Estimates, from a fitted model

compound | ML-estimated heat conductivity [W/(m K)]
EuTaS4 | 1.7
Sm3Ga1.5Al3.5O12 | 4.4
NaTm(WO4)2 | 2.7
AgScSeO | 1.5
LiBiSe2 | 0.8
ScAgTe2 | 1.0
La3MnFeSe7 | 1.1
SmNiS2 | 2.0
BaFe2S2.26Se0.5428O0.0472 [Cmcm, orthorhombic] | 1.4
Ba0.1Cd0.9Te | 1.1
ScMnS3 | 2.4
SmPS | 2.6
CaSnPdO5 | 5.0
BaSrSnSe4 | 0.75
ZnFe4P12 | 11
K5Mn2F9 | 2.0
Zr0.56Ti0.44CoSb | 12
Ge0.14Pb0.86O | 1.2
Ga0.1In0.9N | 32
Mg2InBiSe5 | 0.8
Cd0.8Sr0.2F2 | 1.5
Nb0.3Ta0.7AlO4 | 2.5
Be0.03Zn0.97Se [F-43m, cubic] | 9
KRbYRhF8 | 1.1
NaBiTeO | 1.0
CrSbTe3 [R-3, rhombohedral] | 1.1
Li3LaSb2 | 2.4
Hf2La2S2O5 | 3.6
In2Pd2O7 [C2/m] | 8
BaS5 [Cmcm, orthorhombic] | 1.1
VNO | 10
Zn0.62Cd0.38O | 12